Machine-learning estimates, not calculations

Calculations on a nearest-neighbor pair of interstitial F and Te substituting for O in wurtzite ZnO in P63mc with ML-estimated HSE06 yield a binding energy (positive if they attract) (Te_O(+1) + F_i(0) → Te_O–F_i(+1)) of 1.93 eV.
Calculations on In substituting for C paired with O replacing a C atom in cubic diamond (C) with ML-HSE06 yield a binding energy of the complex formed via In_C(-1) + O_C(-1) → In_C–O_C(-2) of 3.55 eV.
With estimated HSE06, we obtain for the Mg_In-Se_O complex in bixbyite In2O3 a binding energy of the pair in charge state -1 of 0.24 eV.
With estimated HSE06, we obtain for zirconium in place of one copper atom beside a Br_O substitution in cuprite Cu2O a binding energy (positive if they attract) (Fermi level at the valence band's top) of -0.36 eV.
With ML-estimated HSE06, we obtain for the F_O-P_O complex in cubic Sc2O3 an energy lowering upon pairing, F_O(+1) + P_O(+1) → F_O–P_O(+2) of 0.09 eV.
Calculations on Ba on Si's site next to Zn on Si's site in α-quartz SiO2 in P3221 with ML-HSE06 yield a charge-conserving binding energy for Ba_Si(-1) + Zn_Si(-2) → Ba_Si–Zn_Si(-3) of -0.5 eV.
With ML-predicted HSE06, we obtain for the Ti-on-Ga substitution with a single Cd atom replacing Ga as its nearest neighbour in alpha-GaN a binding energy (positive if they attract) (Fermi level at mid-gap) of 0.66 eV.
With ML-HSE06, we obtain for interstitial vanadium neighboring a substitutional Al impurity at the W site in 2H-tungsten(IV) selenide a binding energy (positive if they attract) (Al_W(-2) + vanadium_i(+1) → Al_W–vanadium_i(-1)) of 2.35 eV.
With surrogate HSE06, we obtain for N on O's site next to interstitial N in monoclinic HfO2 an energy released by the reaction N_O(0) + N_i(+2) → N_O–N_i(+2) of 2.49 eV.
With ML-HSE06, we obtain for the 1NN complex of a single Fe interstitial with interstitial Cu in α-Al2O3 in R-3c a binding energy of the +5 complex of -1.53 eV.
Calculations on Re on Si's site next to Ti on Si's site in beta-Si3N4 in P63/m with ML-HSE06 yield a binding energy (Fermi level at the conduction band's bottom) of -0.9 eV.
With ML-predicted HSE06, we obtain for a Nb atom occupying a Ga site beside In at a Ga site in zinc-blende GaP a neutral binding energy of 0.09 eV.
With surrogate HSE06, we obtain for the Br_C-Sb_Si complex in 3C-SiC a binding energy (positive if they attract) (between neutral defects) of 0.11 eV.
With estimated HSE06, we obtain for zinc at a germanium site next to a hydrogen interstitial in germanium a binding energy with pair and constituents neutral of 1.77 eV.
With ML-predicted HSE06, we obtain for a complex of a Fe atom at an interstitial site and an extra, interstitial K atom in zinc-blende GaSb in F-43m a reaction energy gain for Fe_i(+1) + K_i(+1) → Fe_i–K_i(+2) of -0.09 eV.
With ML-HSE06, we obtain for a Zr_Ga substitution beside Si at an O site in beta-Ga2O3 an energy gain upon Si_O(-2) + Zr_Ga(+1) → Si_O–Zr_Ga(-1) of 0.76 eV.
With ML-HSE06, we obtain for Br on N's site next to interstitial Cr in bulk hexagonal BN a complex binding energy for total charge +4 of -2.67 eV.
Calculations on the F_i defect immediately neighbouring a single B atom replacing La in hexagonal La2O3 with ML-HSE06 yield a binding energy (positive if they attract) (between neutral defects) of 0.67 eV.
With ML-predicted HSE06, we obtain for the N_O-Cl_i complex in rutile SnO2 a reaction energy gain for N_O(+4) + Cl_i(+1) → N_O–Cl_i(+5) of -0.81 eV.
Calculations on tungsten at an aluminum site next to a Li_i interstitial in w-AlN with ML-predicted HSE06 yield an energy gain upon W_Al(-2) + Li_i(+1) → W_Al–Li_i(-1) of 2.06 eV.
With ML-estimated HSE06, we obtain for Al substituting for Ga next to the O-on-As substitution in zinc-blende GaAs a binding energy (positive if they attract) (Al_Ga(0) + O_As(-1) → Al_Ga–O_As(-1)) of 0.58 eV.
With ML-HSE06, we obtain for a C atom at an interstitial site beside Ta on the Ge site in rutile GeO2 in P42/mnm an energy released by the reaction Ta_Ge(+1) + C_i(+2) → Ta_Ge–C_i(+3) of -0.37 eV.
With ML-estimated HSE06, we obtain for Ga at a site normally held by Ge in the first coordination shell of an interstitial Co atom in SiGe, ordered as zinc blende (the real alloy is random) a pair binding energy for a Fermi level at mid-gap of 0.51 eV.
Calculations on the Al_Zr-Mg_Zr complex in HfZrO4 in Pc (an ordered alloy) with estimated HSE06 yield a stabilization energy of the pair in Al_Zr(-1) + Mg_Zr(0) → Al_Zr–Mg_Zr(-1) of 1.23 eV.
With surrogate HSE06, we obtain for the As_Te-F_Te pair in zinc-blende CdTe in F-43m a binding energy in the neutral charge state of 1.8 eV.
With estimated HSE06, we obtain for a F atom occupying a Si site next to interstitial Cl in diamond cubic Si in Fd-3m a reaction energy gain for F_Si(0) + Cl_i(+1) → F_Si–Cl_i(+1) of 2.21 eV.
Calculations on Lu on Zn's site next to a vacancy of Zn in InGaZnO4 in P2/m (an ordered alloy) with estimated HSE06 yield a binding energy when E_F lies at mid-gap of 1.04 eV.
With surrogate HSE06, we obtain for a chlorine interstitial beside a Si_Hf substitution in hafnon, HfSiO4 an association energy for Si_Hf(0) + Cl_i(-1) → Si_Hf–Cl_i(-1) of 1.59 eV.
Calculations on one Sn atom in place of a host In atom and B on the In sublattice on neighbouring sites in cubic InP in F-43m with surrogate HSE06 yield a binding energy with the Fermi level at the valence band's top of -0.03 eV.
With ML-HSE06, we obtain for a nearest-neighbor pair of a Na interstitial and C in place of one S atom in 2H-WS2 an energy released by the reaction C_S(-1) + Na_i(+1) → C_S–Na_i(0) of 0.78 eV.
Calculations on the Sb_Ti-Sc_Ti pair in anatase TiO2 in I41/amd with ML-HSE06 yield a binding energy (attraction positive) for Sb_Ti(+1) + Sc_Ti(0) → Sb_Ti–Sc_Ti(+1) of 0.02 eV.
With ML-estimated HSE06, we obtain for a nearest-neighbor pair of interstitial Cu and As replacing an O atom in rock-salt MgO an association energy for As_O(0) + Cu_i(+2) → As_O–Cu_i(+2) of 0.95 eV.